Machine-learning estimates, not calculations

When the Ti-on-Ga substitution with an extra C atom between lattice sites as its nearest neighbour in β-Ga2O3 is calculated with ML-estimated HSE06, the energy released by the reaction Ti_Ga(0) + C_i(0) → Ti_Ga–C_i(0) is 0.34 eV.

When a vacancy of Al next to interstitial N in wurtzite AlN is calculated with surrogate HSE06, the binding energy (positive if they attract) (v_Al(-2) + N_i(0) → v_Al–N_i(-2)) is 2.93 eV.

We ran ML-predicted HSE06 on the Ga_Mg-P_O complex in periclase (MgO) and found that its binding energy (positive if they attract) (between neutral defects) is 4.46 eV.

We ran ML-estimated HSE06 on the Zn_Si-H_i pair in SiGe, ordered as zinc blende (the real alloy is random) and found that its binding energy (positive if they attract) (Fermi level at the conduction band's bottom) is 0.07 eV.

We ran ML-estimated HSE06 on the Hf-on-Al substitution next to a single La atom replacing Al in θ-Al2O3 and found that its binding energy (positive if they attract) (Fermi level at the valence band's top) is -0.34 eV.

We ran surrogate HSE06 on antimony on the germanium site beside boron at a germanium site in germanium and found that its pair binding energy for a Fermi level at the valence band's top is 0.34 eV.

When F on N's site next to interstitial vanadium (V, which isn't a vacancy) in Si2N2O (Cmc21) is calculated with ML-estimated hybrid DFT (HSE06), the binding energy (positive if they attract) (between neutral defects) is 1.83 eV.

We ran surrogate HSE06 on a nearest-neighbor pair of a vacant silicon site and the nitrogen vacancy in β-Si3N4 and found that its defect-pair binding energy for v_N(+1) + v_Si(0) → v_N–v_Si(+1) is 3.35 eV.

We ran ML-estimated HSE06 on Cd on B's site next to interstitial H in BN (F-43m) and found that its reaction energy gain for Cd_B(-1) + H_i(-1) → Cd_B–H_i(-2) is -0.16 eV.

When zirconium on the indium site paired with interstitial chromium in bixbyite In2O3 is calculated with estimated HSE06, the binding energy (positive if they attract) (Fermi level at the host's own trapped hole's level) is -1.11 eV.

We ran ML-estimated HSE06 on the Be_Zn-N_Se pair in zinc-blende ZnSe (F-43m) and found that its complex binding energy for total charge -1 is 0.02 eV.

When a complex of bismuth replacing a carbon atom and a hydrogen atom at an interstitial site in C (Fd-3m) is calculated with ML-HSE06, the neutral binding energy is 2.04 eV.